Learned estimates of DFT results for real and hypothetical materials

formula & symmetry & case & theory & remark & result \\
\hline
Sn & I4₁/amd, tetragonal & Ga as a dilute alloying solute & ML-DFT (r2SCAN) & - & solution enthalpy referenced to the pure solute element 0.26 eV \\
delafossite-type PtCoO₂(011̄2) covered by In(101) & - & - & ML-r²SCAN+rVV10 & this method failed a lab check & ideal work of separation (W_sep) 1.77 J m-2 \\
Ca₄ScTe₅ & I4/mmm, tetragonal & - & ML-r²SCAN+rVV10, quasi-harmonic to first order & - & mean linear thermal expansion coefficient at 300 K from r2SCAN 14.5 10⁻⁶/K \\
WNi2 & Immm & - & ML-DFT (r2SCAN) & - & modulus of elasticity in shear 114 GPa \\
amorphous SiO₂/HfO₂ stack with an oxide layer whose cations are 75% germanium and 25% tungsten & - & - & ML-DFT (r2SCAN) & a learned potential made the glass; this method failed a lab check; the HfO2 is largely crystalline & ΔVth -0.161 V \\
Be₂NiCuC & P4/mmm, tetragonal & nickel–copper anti-site defect pair, charge: 0 & ML-DFT (r2SCAN) & - & energy required to interchange two atoms on nearby lattice sites 0.72 eV \\
Zr₃GeO₈(001) on top of Ge(100) & - & - & ML-r²SCAN+rVV10 & this method failed a lab check & separation work 0.93 J m-2 \\
RbNa2LiBr4 & P2/m & - & ML-hybrid DFT (HSE06) & - & predicted band gap Eg 5.41 eV \\
Hf₂Ti₃Te₇Se₃O₃₃ & P1̄, triclinic & - & ML-r²SCAN+rVV10 & - & modulus of elasticity in shear 34.7 GPa \\
LaS(100)/BaSi₂O₅(100) & - & - & ML-r²SCAN+rVV10 with HSE06 band edges & this method failed a lab check & n-SBH 0.76 eV \\
amorphous Zn₀.₇Al₀.₃O₁.₁₅/4H-SiC stack & - & - & ML-r²SCAN with hybrid band edges & a learned potential made the glass; this method failed a lab check & conduction band lineup (Zn₀.₇Al₀.₃O₁.₁₅ measured from 4H-SiC) -1.09 eV \\
amorphous Ga₀.₇Ba₀.₃O₁.₃₅/Ge stack & - & - & ML-r²SCAN with hybrid band edges & a learned potential made the glass; this method failed a lab check & conduction band lineup (Ga₀.₇Ba₀.₃O₁.₃₅ measured from Ge) 1.30 eV \\
Mg₂Zr₃MnNiO₁₀ & P1̄, triclinic & neutral O-site vacancy, O-rich & ML-DFT (r2SCAN) & - & energy of formation 6.02 eV \\
Ca₃NiAu & R3̄m, rhombohedral & - & ML-DFT (r2SCAN) & - & bulk modulus 34.8 GPa \\
Ca₃Al₈Au₁₂ & Pca2₁, orthorhombic & - & ML-DFT (r2SCAN) & - & modulus of elasticity in shear 36.4 GPa \\
amorphous Si52B30Al18 oxide & - & - & ML-r²SCAN with HSE06's shift & a learned potential made the glass; this method failed a lab check & predicted optical band gap (Tauc) 7.37 eV \\